Li1 O12 Sb3 Sr4 (space group Im3̄m) by ML-r2SCAN -> electronic permittivity 3.7
Mo1 O48 Te12 W3 (space group P1̄) by ML-HSE06 -> electronic permittivity 4.4
FePtSbO6 (space group P-31c) by ML-r²SCAN+U and HSE06 -> electronic permittivity 5.8
Na₂Mo₂O₇ (sodium molybdenum oxide) (space group C2/m) by ML-HSE06, on the structure from r²SCAN -> electronic permittivity in HSE06 2.9
K3PaF8 (space group I4/mmm) by ML-r2SCAN -> electronic permittivity 2.1
Li₄TmCr₃O₁₄ (lithium thulium chromium oxide) (space group P2₁/m) by ML-r2SCAN -> electronic permittivity 3.6
N2 O6 Ta2 Ti1 Zr1 (space group P1̄) by ML-r2SCAN -> electronic permittivity 6.9
Sc2TeO6 (space group P321) by ML-r²SCANh -> electronic permittivity 3.8
K3AsSe3 (space group P213) by ML-r²SCAN and r²SCAN+rVV10 -> electronic permittivity 4.0
CuAu₂O₄ (copper gold oxide) (space group I4₁/a) by ML-HSE06 -> electronic permittivity 6.6
C2 Gd1 K1 O6 (space group P3m1) by ML-r2SCAN -> electronic permittivity by r2SCAN 2.6
Ra4GeSiS8 (space group Pmc21) by ML-HSE06 -> electronic permittivity 4.5